Estimates, from a fitted model

ML-estimated forbidden gap [eV]:
Br29 Li2, 2.01
SiAg8Se6, 1.09
Ba2 K1 Nb3 O10, 3.28
Na1 Se2 Ti1, 0.81
Y0.19Al0.81N, 4.52
K6Ag4HgGe6S18, 2.44
Mn2 O4 Tm1, 1.46
Cu0.8Zn0.2Cr2S4, 1.05